Estimates for ideal, clean interfaces

* tetragonal FePt(001) on top of hexagonal YB2(10-11): ML-estimated r²SCAN+rVV10 work per unit area to separate the interface into two free surfaces 3.39 J m-2
* C15 HfMo2(110) on top of HfO2(010) (Pbca): ML-estimated r²SCAN+rVV10 (remark: this method failed a lab check: work of separation) work per unit area to separate the interface into two free surfaces 2.67 J m-2